Estimates for ideal, clean interfaces

At the estimated r²SCAN+rVV10 level, MoSi₂(101)/Re(101̄0) shows a work of interfacial separation of 4.48 J/m2.
According to estimated r²SCAN+rVV10, LaRh(010)/BaMoO₃(100) has a work of interfacial separation of 3.14 J/m2.
At the estimated r²SCAN+rVV10 level, LuN(100)/monoclinic ZrO₂(111̄) shows a work of interfacial separation of 1.23 J/m2.
At the estimated r²SCAN+rVV10 level, NbAs(001)/ZnSe(110) (remark: this method failed a lab check: work of separation) shows a work of interfacial separation of 1.89 J/m2.
At the estimated r²SCAN+rVV10 level, ScAlN₂(010) [wurtzite (10-10)]/monoclinic HfZrO₄(001) [ferroelectric hafnia (100)] shows a work of interfacial separation of 2.13 J/m2.
According to estimated r²SCAN+rVV10, Er(0001)/Ta₂N(101̄0) has a work of interfacial separation of 3.53 J/m2.
According to estimated r²SCAN+rVV10, TaB(010)/CrB(010) has a work of interfacial separation of 5.94 J/m2.
At the estimated r²SCAN+rVV10 level, MoP(101̄1)/Si₃Ge(210) [diamond structure (310)] (remark: this method failed a lab check: work of separation) shows a work of interfacial separation of 2.64 J/m2.
According to estimated r²SCAN+rVV10, Fm-3m VN(100) on F-43m NbRuSb(100) (remark: this method failed a lab check: work of separation) has a work of interfacial separation of 1.63 J/m2.
At the estimated r²SCAN+rVV10 level, MoP(0001)/ZnPtF₆(011̄2) (remark: this method failed a lab check: work of separation) shows a work of interfacial separation of 3.44 J/m2.
At the estimated r²SCAN+rVV10 level, Hf₃AlN(001)/tetragonal YSi₂(103) shows a work of interfacial separation of 2.48 J/m2.
At the estimated r²SCAN+rVV10 level, Ta₂B(101)/LaGaO₃(100) (remark: this method failed a lab check: work of separation) shows a work of interfacial separation of 3.02 J/m2.
According to estimated r²SCAN+rVV10, Pnma Nb2C(100) on Pca21 HfO2(100) (remark: this method failed a lab check: work of separation) has a work of interfacial separation of 2.16 J/m2.
According to estimated r²SCAN+rVV10, K₃Sb(0001)/cubic CdS(110) has a work of interfacial separation of 0.43 J/m2.
According to estimated r²SCAN+rVV10, Fm-3m Co2FeAl(111) on P42/mmc PtS(101) (remark: this method failed a lab check: work of separation) has a work of interfacial separation of 2.81 J/m2.
At the estimated r²SCAN+rVV10 level, NbSe₂(0001)/HfB₂(0001) shows a work of interfacial separation of 2.94 J/m2.
According to estimated r²SCAN+rVV10, Sr₂Nb₅O₉(001)/CuSbS₂(001) (remark: this method failed a lab check: work of separation) has a work of interfacial separation of 1.25 J/m2.
According to estimated r²SCAN+rVV10, Ba₂OTe(001)/Bi₂Te₂Se(0001) has a work of interfacial separation of 0.33 J/m2.
According to estimated r²SCAN+rVV10, V₈N(110)/VFeSb(110) (remark: this method failed a lab check: work of separation) has a work of interfacial separation of 3.73 J/m2.
At the estimated r²SCAN+rVV10 level, TbZn(110)/HfS₃(001) (remark: this method failed a lab check: work of separation) shows a work of interfacial separation of 2.18 J/m2.
According to estimated r²SCAN+rVV10, Cu(111)/tetragonal MoO₂(001) has a work of interfacial separation of 1.65 J/m2.
According to estimated r²SCAN+rVV10, Fm-3m Cu(100) on P42/mnm TaO2(110) has a work of interfacial separation of 1.55 J/m2.
At the estimated r²SCAN+rVV10 level, α-W(110)/MgB₂(101̄1) shows a work of interfacial separation of 4.4 J/m2.
At the estimated r²SCAN+rVV10 level, Dy(0001)/YGe(010) shows a work of interfacial separation of 2.28 J/m2.
At the estimated r²SCAN+rVV10 level, Ru(101̄0)/PbSe(100) (remark: this method failed a lab check: work of separation) shows a work of interfacial separation of 2.21 J/m2.
At the estimated r²SCAN+rVV10 level, Ir(111)/HfB₁₂(110) shows a work of interfacial separation of 6.18 J/m2.
According to estimated r²SCAN+rVV10, Y(0001) deposited on KTaO₃(110) (cubic perovskite type) (remark: this method failed a lab check: a work of adhesion's change between two substrates) has a work of separation (WoS) of 2.37 J/m2.
According to estimated r²SCAN+rVV10, Ta₂N(101̄0)/GeSb₂Te₄(0001) (remark: this method failed a lab check: work of separation) has a work of interfacial separation of 1.83 J/m2.
According to estimated r²SCAN+rVV10, CoSn₂(110)/Pb(100) has a work of interfacial separation of 1.24 J/m2.
According to estimated r²SCAN+rVV10, HfSi₂(010)/ScS(100) has a work of interfacial separation of 2.93 J/m2.
At the estimated r²SCAN+rVV10 level, TiAl(101) deposited on Mo₂N(101) (anti-anatase type) (remark: this method has passed no lab check, and failed one on pairs that react) shows a work of separation (WoS) of 4.21 J/m2.
According to estimated r²SCAN+rVV10, Mg(101̄0)/Ti₆O(101̄0) has a work of interfacial separation of 2.41 J/m2.